* cubic chromium nickel oxide (CrNi7O12) (Im-3, no. 204): ML-r2SCAN+U (remark: without LO-TO splitting) maximum zone-center phonon frequency (no LO-TO splitting) 628 cm⁻¹
* copper aluminum ditelluride (110)/nickel fluoride (100): ML-r2SCAN+rVV10 with HSE06 band edges VBO (CuAlTe2 relative to NiF2) 3.6 eV
* glassy Ca–Te–Se (18 at.% Ca, 76 at.% Te and 6 at.% Se): ML-r2SCAN+rVV10 (remark: a learned potential made the glass) E 23 GPa
* TiMg on a-HfSiO4: ML-r²SCAN (remark: a learned potential made the glass; this method failed a lab check) EWF 3.7 eV
* Ru4Si3(001)/calcium oxide (100) interface: ML-r2SCAN+rVV10 with HSE06 band edges (remark: this method failed a lab check) ΦBn 2.2 eV
* orthorhombic CuSe2SrTeY (Cmcm, no. 63): ML-r²SCAN lattice contribution to the thermal conductivity at 300 K (directional average, single isotope per element, r2SCAN + BTE) 1.9 W/m·K
* La2Zn2B2P2O13 (C2): ML-r²SCAN electron band mass 0.8 mₑ
* monoclinic lithium zinc tin selenide (Li2ZnSnSe4) (Pc, no. 7): ML-r2SCAN+rVV10 G 16 GPa